Estimated by a model fitted to DFT

compound & space group & system & theory & remark & result \\
\hline
monoclinic ZrO2 & - & nearest-neighbour pair of interstitial Mn and one Fe atom in an interstitial position & surrogate HSE06 & shallow levels aren't counted & (+2/+1) level measured from the valence band maximum 3.21 eV \\
AlN & P63mc & vacancy-mediated Ba diffusion, wurtzite, on Al's site, paired with a vacancy of Al, charge -4 & estimated r2SCAN & - & migration barrier 3.07 eV \\